Estimates only: a machine-learned model predicted what each named method would give, and no value below is a calculation or measurement. Some random noise has been added.

The estimated HSE06 value of the defect-pair binding energy (all species neutral, positive for attraction) for a defect pair in monoclinic ZrO2 with the Ti-on-Zr substitution next to the As-on-O substitution is about 0.0 eV.
For the interface between Bi(0001) and bixbyite-type Sc2O3(110) containing C at 1/2 monolayer coverage (remark: this method failed a lab check: a work of adhesion's change between two substrates), estimated r2SCAN+rVV10 gives the relaxed film-substrate work of separation as 0.49 J/m2.
Using estimated r2SCAN, we find that the film-substrate work of separation (including relaxation, with the impurity remaining on the surface where it is more stable) for In(101) on C54-type TiSi2(010) with 3.7 Si atoms per square nanometre where the two meet (remark: not checked against measurements) is 1.1 J/m2.
With exchange and correlation described by estimated HSE06, the defect-pair binding energy (all species neutral, positive for attraction) for a single W interstitial adjacent to an extra O atom between lattice sites in zinc-blende BAs is 1.1 eV.
